# A fitted model's guesses

Task: estimate the ML-DFT (r2SCAN) result for Pd7As2Te (I4/mmm).
Answer: minimum plasma energy ħω_p 2.7 eV